{"formula": "MoP(101̄0)/CaSe(100) interface, fit 2", "xc": "ML-r2SCAN+rVV10", "remark": "this method failed a lab check", "interfacial work of separation [J/m²]": 0.5}
{"formula": "PdF₄(110) grown on Ge(111)", "xc": "ML-r2SCAN+rVV10 with HSE06 band edges", "valence-band edge of the film above that of the substrate [eV]": -2.0}
{"formula": "amorphous Si₁₁As₄₉Se₄₀ (at.%)", "xc": "an ML model of a learned potential", "density [g/cm^3]": 3.9}
{"formula": "Sb₃AsP₂O₉", "sg": "Cm", "xc": "ML-r2SCAN+rVV10", "total (electronic + ionic) dielectric constant": 11}
{"formula": "amorphous Al₂O₃–IrTl interface", "xc": "ML-r²SCAN", "remark": "a learned potential made the glass", "unrelaxed interfacial separation energy per unit area [J/m²]": 0.3}
{"formula": "CsNi₂N₂", "sg": "I4/mmm", "xc": "ML-r²SCAN", "shear modulus [GPa]": 24}
{"formula": "ordered CdLiAs₀.₅P₁.₅", "sg": "C2", "xc": "ML-r²SCAN", "average lattice thermal conductivity κL at 300 K without isotope scattering (Boltzmann transport equation, r2SCAN) [W/(m K)]": 3.0}
{"formula": "WGe₂/AlN(0001) interface", "xc": "ML-r²SCAN", "energy per unit interface area [J/m²]": 2.4}
{"formula": "amorphous TiO₂/AlGaAs₂ interface", "xc": "ML-r2SCAN with hybrid band edges", "remark": "a learned potential made the glass; this method failed a lab check", "ΔEc (insulator minus the semiconductor) [eV]": -0.2}
{"formula": "Ba₄Mn₃Cd₂Hg₃O₁₈", "sg": "P1", "xc": "ML-r2SCAN+U", "effective mass of electrons [m0]": 8}
{"formula": "Hf₂FeAg₂Sn₄Pd₈", "sg": "C2", "xc": "ML-r²SCAN", "unscreened plasma frequency [eV]": 3.2}
{"formula": "Ba₂Al₇Ag₁₄Pd₁₅", "sg": "Cm", "xc": "ML-r2SCAN+rVV10", "bulk modulus B [GPa]": 110}
{"formula": "amorphous Al₀.₄₇Si₀.₂₃Y₀.₁₈B₀.₁₂O₀.₉₈N₀.₄₂", "xc": "ML-r²SCAN", "remark": "a learned potential made the glass", "static relative permittivity εr": 10}
{"formula": "Ba3Y2F12", "sg": "Pnnm", "case": "interstitial Y", "xc": "ML-HSE06", "remark": "further charges may be stable", "(0/−1) level relative to the valence band maximum [eV]": 8.5}
{"formula": "Pd₃Sb₂Se₄", "sg": "Pbca", "xc": "ML-PBEsol", "shear modulus [GPa]": 31}
{"formula": "RbHoS₂(0001) grown on BP(110)", "xc": "ML-r2SCAN+rVV10 with HSE06 band edges", "remark": "4f levels left out", "valence-band edge of the film above that of the substrate [eV]": 0.9}
{"formula": "samarium orthotantalate", "sg": "I4₁/a", "case": "antimony substituting for tantalum (Sb_Ta), in the growth that favours it most", "xc": "ML-r2SCAN with HSE06 band edges", "remark": "further charges may be stable", "formation energy for EF in the middle of the band gap [eV]": 0.2}
{"formula": "δ-NbN(100)/TiNb₃O₆(112̄0) interface", "xc": "ML-r2SCAN+rVV10", "remark": "this method failed a lab check", "interfacial work of separation [J/m²]": 1.4}
{"formula": "BaCu2In", "sg": "R-3m", "case": "(13-41) surface", "xc": "ML-PBEsol", "electron work function [eV]": 3.0}
{"formula": "Bi(0001)/BaO-terminated BaZrO₃(001) (cubic perovskite structure) interface", "xc": "ML-r2SCAN+rVV10", "remark": "this method failed a lab check", "interfacial work of separation [J/m²]": 0.3}
{"formula": "Ti3Ba on amorphous ZrO2", "xc": "ML-r²SCAN", "remark": "a learned potential made the glass", "unrelaxed interfacial separation energy per unit area [J/m²]": 2.9}
{"formula": "CaSc₂Ta₆O₁₄", "sg": "Imm2", "xc": "ML-r²SCAN", "predicted VBM–CBM gap [eV]": 0.5}
{"formula": "In2CrCl4", "sg": "I4/mmm", "xc": "ML-r2SCAN+U", "shear modulus [GPa]": 9}
{"formula": "Zn₃MoO₆(2 1 0)", "sg": "Pnma", "case": "from the bulk band edges", "xc": "ML-r²SCAN", "IP [eV]": 7.1}